Estimated by a model fitted to DFT

Task: estimate the ML-estimated HSE06 result for the K interstitial and an interstitial Li atom on neighbouring sites in zinc-blende GaAs.
Answer: pair binding energy for a Fermi level at the conduction band's bottom -0.07 eV

Task: estimate the ML-estimated r2SCAN result for As(i) [+5] in ZrSiO4 [I41/amd] (zircon-type).
Answer: migration barrier 1.41 eV